Ag1 Ga1 O1 Se1 (space group P2₁/c, no. 14) | ML-r2SCAN | binding energy of the electron polaron 24 meV
strontium magnesium chloride Sr₂MgCl₆ (space group Pmmn, no. 59) | ML-r²SCAN+rVV10 and r²SCAN | binding energy of the electron polaron 96 meV
gadolinium tungstate (space group P1, no. 1) | ML-r2SCAN | binding energy of the electron polaron 303 meV
lutetium niobium oxide Lu₃NbO₇ (space group C2/m, no. 12) | ML-r2SCAN | binding energy of the electron polaron 327 meV
B2 Er2 Li2 O10 Te1 (space group C2/c, no. 15) | ML-r2SCAN | binding energy of the electron polaron 185 meV
barium yttrium scandium oxide Ba₂Y₃ScO₈ (space group Fd-3m, no. 227) | ML-r2SCAN | binding energy of the electron polaron 152 meV
Ag1 In1 S1 Se1 (space group I4₁md, no. 109) | ML-r²SCAN+rVV10 and r²SCAN | binding energy of the electron polaron 10 meV
Sr2P7Cl (space group P21/m) | ML-r²SCAN+rVV10 and r²SCAN | binding energy of the electron polaron 38 meV